Machine-learning estimates, not calculations

Task: estimate the surrogate HSE06 result for an extra, interstitial hydrogen atom paired with an extra, interstitial nitrogen atom in wurtzite AlN (P63mc).
Answer: equilibrium binding energy at the valence band's top -0.83 eV

Q: What does surrogate HSE06 give for the B_Hf-Ta_Hf pair in monoclinic HfO2 (P21/c)?
A: The energy lowering upon pairing, B_Hf(-1) + Ta_Hf(-1) → B_Hf–Ta_Hf(-2) is 0.43 eV.

Q: What does ML-estimated HSE06 give for Cd on Zn's site next to I on O's site in wurtzite ZnO?
A: The fixed-charge binding energy (q = +1) is 0.05 eV.

Task: estimate the ML-HSE06 result for the C_Si-Cl_i pair in 3C-SiC (F-43m).
Answer: binding energy associated with C_Si(0) + Cl_i(+1) + e⁻ → C_Si–Cl_i(0) 1.67 eV

Q: What does surrogate HSE06 give for a nearest-neighbor pair of As substituting for O and an Al_Ga substitution in β-Ga2O3?
A: The energy lowering upon pairing, Al_Ga(0) + As_O(+5) + h⁺ → Al_Ga–As_O(+6) is 0.12 eV.

Task: estimate the ML-HSE06 result for substitutional S on the O sublattice paired with a H atom at an interstitial site in monoclinic ZrO2 (P21/c).
Answer: complex binding energy for total charge -1 0.28 eV

Task: estimate the ML-predicted HSE06 result for the F_O-In_Zr pair in Hf0.5Zr0.5O2 in hafnia's polar orthorhombic form, with Hf and Zr in alternate (001) planes.
Answer: charge-neutral pair binding energy 5.02 eV

Q: What does surrogate HSE06 give for one Sn atom in place of a host Al atom next to Ti substituting for Al in α-Al2O3?
A: The binding energy of the pair in charge state 0 is 0.56 eV.

Task: estimate the surrogate HSE06 result for the O_i defect adjacent to a single Ni interstitial in diamond cubic Si.
Answer: binding energy of the neutral pair 0.36 eV

Task: estimate the ML-predicted HSE06 result for a vanadium interstitial defect next to a Be interstitial defect in C (#227).
Answer: E_bind (neutral pair from neutral constituents, > 0 is attractive) 2.38 eV

Q: What does estimated HSE06 give for a nearest-neighbor pair of a C_i interstitial and Cd at a Ge site in α-quartz GeO2?
A: The fixed-charge binding energy for Cd_Ge(-2) + C_i(+2) → Cd_Ge–C_i(0) is 4.13 eV.

Q: What does ML-predicted HSE06 give for the Li_i defect adjacent to interstitial K in wurtzite GaN?
A: The neutral binding energy is -0.28 eV.

Task: estimate the ML-predicted HSE06 result for Al on In's site next to Y on In's site in bixbyite In2O3.
Answer: binding energy (attraction positive) for Al_In(+1) + Y_In(0) → Al_In–Y_In(+1) 0.15 eV

Task: estimate the estimated HSE06 result for a complex of Si at a site normally held by Zn and the Al-on-Zn substitution at nearest-neighbour separation in zinc-blende ZnS.
Answer: binding energy when E_F lies at mid-gap -0.8 eV

Q: What does ML-predicted HSE06 give for a W_Ga substitution beside Ga replacing an As atom in zinc-blende GaAs (F-43m)?
A: The binding energy (positive if they attract) (between neutral defects) is 2.37 eV.

Q: What does ML-estimated HSE06 give for Na occupying one W site as a nearest neighbour of one P atom in place of a host Se atom in bulk 2H-WSe2?
A: The binding energy of the +1 complex is 1.03 eV.